Machine-learning estimates, not calculations

| Crystal | Functional | Work of separation [J m⁻²] |
|---|---|---|
| rhombohedral Ni3Se2(01-12)/hexagonal V2AlC(10-10) interface | ML-predicted r2SCAN+rVV10 | 1.49 |
| P63/mmc Hf(0001) on Fd-3m SrPd2(111) | ML-predicted r2SCAN+rVV10 | 2.63 |
| hexagonal Nb2AlC(0001)/cubic LuIr2(100) interface | ML-predicted r2SCAN+rVV10 | 4.97 |
| cubic PtAs2(110)/cubic BaF2(110) interface | ML-predicted r2SCAN+rVV10 | 0.47 |